Estimated by a model fitted to DFT

Calculations on Mo on Hf's site next to Y on Hf's site in polar orthorhombic HfO2 with ML-estimated HSE06 yield a neutral complex dissociation energy of 2.88 eV.

Calculations on S in place of one C atom beside substitutional P on the C sublattice in 3C-SiC with estimated HSE06 yield a binding energy (positive if they attract) (Fermi level at the conduction band's bottom) of -0.42 eV.

Calculations on C replacing a N atom next to Y on the B site in bulk hexagonal BN with surrogate HSE06 yield a binding energy for C_N(+1) + Y_B(+1) → C_N–Y_B(+2) of 1.23 eV.

With ML-estimated HSE06, we obtain for W occupying one Al site immediately neighbouring interstitial N in α-Al2O3 a binding energy (positive if they attract) (W_Al(-1) + N_i(-1) → W_Al–N_i(-2)) of 0.6 eV.

Calculations on the 1NN complex of a single W atom replacing Hf with Fe substituting for Zr in Hf0.5Zr0.5O2 in hafnia's polar orthorhombic form, with Hf and Zr in alternate (001) planes with ML-estimated HSE06 yield a pair binding energy (Fe_Zr(-2) + W_Hf(0) → Fe_Zr–W_Hf(-2)) of 0.14 eV.

Calculations on Ga on Ge's site next to Pd on Ge's site in germanium with ML-predicted HSE06 yield a binding energy (positive if they attract) (between neutral defects) of 0.58 eV.

Calculations on As on Ga's site next to F on N's site in alpha-GaN with estimated HSE06 yield a binding energy with the Fermi level at the conduction band's bottom of 1.77 eV.